Machine-learning estimates, not calculations

- LiTaO3 [R3c], interstitial Ga diffusion, rhombohedral, charge +3: ML-estimated HSE06 migration barrier 1.96 eV